Estimates, from a fitted model

pretty sure the ML-estimated c-axis lattice constant of P6₃/mmc V₂P₀.₆₅Se₀.₃₅C is 10.6 ångströms
Ir₃Ge₂ exhibits an ML-estimated elastic constant C12 of 170 GPa.